Estimated by a model fitted to DFT

{"formula": "TaNi3(100) (Pmmn) deposited on TaN(10-10) (P-6m2)", "xc": "ML-estimated r2SCAN+rVV10", "ideal work of separation [J m-2]": 3.1}
{"formula": "Mo2N(100) (I4_1/amd) deposited on TmMg(110) (Pm-3m)", "xc": "ML-estimated r2SCAN+rVV10", "ideal work of separation [J m-2]": 3}
{"formula": "Pnnm FeP2(101) on F-43m BP(100)", "xc": "ML-estimated r2SCAN+rVV10", "ideal work of separation [J m-2]": 2.6}
{"formula": "ScPt(110) (Pm-3m) deposited on RbLuS2(0001) (R-3m)", "xc": "ML-estimated r2SCAN+rVV10", "remark": "this method failed a lab check: work of separation", "ideal work of separation [J m-2]": 0.3}
{"formula": "GeO2(10-10) (P3_121) deposited on LaInO3(110) (Pnma)", "xc": "ML-estimated r2SCAN+rVV10", "ideal work of separation [J m-2]": 2.2}
{"formula": "P-3m1 SiTe2(01-11) on Fm-3m La(100)", "xc": "ML-estimated r2SCAN+rVV10", "ideal work of separation [J m-2]": 2.5}
{"formula": "GaN(110) (F-43m) deposited on YScO3(001) (Pnma)", "xc": "ML-estimated r2SCAN+rVV10", "ideal work of separation [J m-2]": 2.4}
{"formula": "Ag5SbS4(110) (Cmc2_1) deposited on LiOH(001) (P4/nmm)", "xc": "ML-estimated r2SCAN+rVV10", "ideal work of separation [J m-2]": 0.2}
{"formula": "I4/mmm TiAl3(101) on I-42d AgGaTe2(110)", "xc": "ML-estimated r2SCAN+rVV10", "remark": "this method failed a lab check: work of separation", "ideal work of separation [J m-2]": 1.9}
{"formula": "LuMg(111) (Pm-3m) deposited on Tc(10-10) (P6_3/mmc)", "xc": "ML-estimated r2SCAN+rVV10", "ideal work of separation [J m-2]": 4}
{"formula": "I4/mmm Ba4Sb2O(001) on Fm-3m Cs2PtCl6(100)", "xc": "ML-estimated r2SCAN+rVV10", "ideal work of separation [J m-2]": 0.3}
{"formula": "Cr3C2(001) (Pnma) deposited on AlInN2(110) (Pmc2_1) [wurtzite (10-10)]", "xc": "ML-estimated r2SCAN+rVV10", "remark": "this method failed a lab check: work of separation", "ideal work of separation [J m-2]": 3}
{"formula": "Pd3S(001) (Cmcm) deposited on CdSe(110) (F-43m)", "xc": "ML-estimated r2SCAN+rVV10", "remark": "this method failed a lab check: work of separation", "ideal work of separation [J m-2]": 1.3}
{"formula": "fluorite-structured SrF2(110)–Ce(111) interface", "xc": "ML-estimated r2SCAN+rVV10", "remark": "this method failed a lab check: a work of adhesion's change between two substrates", "ideal work of separation [J m-2]": 0.8}
{"formula": "Ba2PbO4(110) (I4/mmm) deposited on AlSb(110) (F-43m)", "xc": "ML-estimated r2SCAN+rVV10", "ideal work of separation [J m-2]": 1.9}
{"formula": "ZrTe2(0001) (P-3m1) deposited on Ru4Si3(001) (Pnma)", "xc": "ML-estimated r2SCAN+rVV10", "ideal work of separation [J m-2]": 1}
{"formula": "paratellurite-structured TeO2(101)–Os(0001) interface", "xc": "ML-estimated r2SCAN+rVV10", "remark": "this method failed a lab check: a work of adhesion's change between two substrates", "ideal work of separation [J m-2]": 1.1}
{"formula": "Pt(001) on RhSi(110) (FeSi structure)", "xc": "ML-estimated r2SCAN+rVV10", "remark": "this method has passed no lab check, and failed one on pairs that react", "ideal work of separation [J m-2]": 4.1}
{"formula": "ZrSi(010) (Cmcm) deposited on Na3AgO2(001) (Ibam)", "xc": "ML-estimated r2SCAN+rVV10", "remark": "this method failed a lab check: work of separation", "ideal work of separation [J m-2]": 0.5}
{"formula": "Im-3m Cr(100) on Pm-3n Nb3Sn(100)", "xc": "ML-estimated r2SCAN+rVV10", "ideal work of separation [J m-2]": 3.2}
{"formula": "SnO2(110) (P4_2/mnm) deposited on ScPtSb(110) (F-43m)", "xc": "ML-estimated r2SCAN+rVV10", "ideal work of separation [J m-2]": 1.5}
{"formula": "Nb3B2(100) (P4/mbm) deposited on KO(010) (Cmce)", "xc": "ML-estimated r2SCAN+rVV10", "remark": "this method failed a lab check: work of separation", "ideal work of separation [J m-2]": 4.7}
{"formula": "R-3m CuGaO2(01-12) on P4/nmm ThOTe(001)", "xc": "ML-estimated r2SCAN+rVV10", "ideal work of separation [J m-2]": 0.4}
{"formula": "TaB2(10-12) (P6/mmm) deposited on InGaSb2(112) (P-4m2) [zincblende (110)]", "xc": "ML-estimated r2SCAN+rVV10", "remark": "this method failed a lab check: work of separation", "ideal work of separation [J m-2]": 2.1}
{"formula": "Cmcm CaAg(010) on Pmn21 Cu2HgSiS4(010)", "xc": "ML-estimated r2SCAN+rVV10", "remark": "this method failed a lab check: work of separation", "ideal work of separation [J m-2]": 1.2}
{"formula": "pseudobrookite-structured Ta3N5(110)–Cu(111) interface", "xc": "ML-estimated r2SCAN+rVV10", "remark": "this method failed its lab check", "ideal work of separation [J m-2]": 1.5}
{"formula": "P4/mmm NbIr(101) on F-43m AlSb(110)", "xc": "ML-estimated r2SCAN+rVV10", "remark": "this method failed a lab check: work of separation", "ideal work of separation [J m-2]": 2.2}
{"formula": "Bi3Se4(0001) (R-3m) deposited on Mo(110) (Im-3m)", "xc": "ML-estimated r2SCAN+rVV10", "ideal work of separation [J m-2]": 2.6}
{"formula": "YH2(110) (Fm-3m) deposited on CoSi2(110) (Fm-3m)", "xc": "ML-estimated r2SCAN+rVV10", "ideal work of separation [J m-2]": 2.4}
{"formula": "LiI(111) (Fm-3m) deposited on LiRhO2(0001) (R-3m)", "xc": "ML-estimated r2SCAN+rVV10", "ideal work of separation [J m-2]": 0.9}
{"formula": "Hf(0001) on IrO2(101) (rutile structure)", "xc": "ML-estimated r2SCAN+rVV10", "remark": "this method has passed no lab check, and failed one on pairs that react", "ideal work of separation [J m-2]": 6.3}
{"formula": "P42/mnm TiO2(100) on Fm-3m CaSe(100)", "xc": "ML-estimated r2SCAN+rVV10", "ideal work of separation [J m-2]": 0.4}